Machine-learning estimates for materials that may not exist (not first-principles results).

We ran ML-hybrid DFT (HSE06) on Lu2O2(CO3) in C2/c and found that its estimated band gap is 6.4 eV. We ran ML-hybrid DFT (HSE06) on the gadolinium chromium aluminum oxide GdCrAlO6 in #9 and found that its estimated band gap is 2.7 eV. When Sr3PCl3 in I4132 is calculated with ML-hybrid DFT (HSE06), the estimated band gap is 2.8 eV. When Hg3(AlF4)2F4 in #15 is calculated with ML-HSE06+D3, the estimated band gap is 4.1 eV.